Estimates, from a fitted model

Columns: ML-estimated optical dielectric constant; ML-estimated formation enthalpy [eV/atom]; ML-estimated static dielectric constant
CuMnLa2O6 | 6.7 -2.74 23.5
AlCoIn3O7 | 3.84 -2.12 10.9
TbYb0.6Pr0.4O3 | 3.93 -3.81 21.5
NaAlS2 | 3.83 -1.47 8.2
Sn2Fe3CrSe10 | 11.2 -0.45 16.9
HfNF | 4.94 -2.82 17.4
PbAg4Sb2S6 | 9.3 -0.26 33.9
Tl4Hg3Ge4.8Sb2As3.2S20 | 7.3 -0.34 26.9
Li2NaSb (F-43m) | 7.4 -0.66 14.0
Cs0.05Tl0.95I | 6.2 -0.69 20.7
Ge3As4 | 15.0 -0.07 17.5
ordered ZnTe0.25Se0.75 | 6.3 -0.79 9.4
thallium(III) oxyfluoride | 4.79 -1.34 16.9
La0.74In0.26N | 8.3 -1.24 38.7
CrTbS3 | 10.1 -1.62 19.9
In4Cs9Cl21 | 2.66 -1.91 6.8
Al0.9Ga0.1N | 4.23 -1.55 9.3
CuFe0.8Mn0.2O2 (No. 166) | 7.9 -1.37 15.7
Ba0.75Sr0.25O | 3.77 -2.89 41.9
Sm1.5Eu0.5CuO4 | 5.8 -2.94 22.7
Mn2I3 | 4.80 -0.73 7.6
ScBr3 | 3.78 -1.99 7.3
Gd2BaS4 | 5.9 -2.40 15.2